Surrogate-model predictions

| formula | symmetry | case | functional | remark | result |
|---|---|---|---|---|---|
| h-BN | P63/mmc | complex of O replacing a N atom and Ta at a B site | surrogate HSE06 | shallow levels aren't counted | transition level above valence band (+1/0) 3.59 eV |
| wurtzite GaN | - | hafnium on the gallium site beside a beryllium atom occupying a gallium site | ML-HSE06 | - | fixed-charge binding energy for Be_Ga(-1) + Hf_Ga(+1) → Be_Ga–Hf_Ga(0) 0.59 eV |
| HfZrO4 | Pc | W_Hf substitution beside substitutional Al on the Zr sublattice, an ordered alloy | ML-predicted HSE06 | - | complex binding energy for total charge -4 -0.18 eV |
| β-Si3N4 | - | Se on N's site next to Zr on Si's site | ML-predicted HSE06 | - | binding energy (positive if they attract) (Se_N(-1) + Zr_Si(-1) → Se_N–Zr_Si(-2)) 0.65 eV |
| θ-Al2O3 | - | Ca at a site normally held by Al directly beside interstitial H | ML-predicted HSE06 | - | energy lowering upon pairing, Ca_Al(-1) + H_i(-1) → Ca_Al–H_i(-2) -0.25 eV |
| sinoite (Si2N2O) | - | F on N's site next to interstitial Mn | ML-HSE06 | - | fixed-charge binding energy for F_N(0) + Mn_i(0) → F_N–Mn_i(0) 1.48 eV |
| silicon | - | Cd replacing a Si atom next to the Si vacancy | ML-HSE06 | shallow levels aren't counted | thermodynamic 0/-1 level above the valence band 0.73 eV |
| 4H-SiC | - | interstitial F atom as a nearest neighbour of Ge occupying one C site | ML-HSE06 | shallow levels aren't counted | thermodynamic +1/0 level above the valence band 1.05 eV |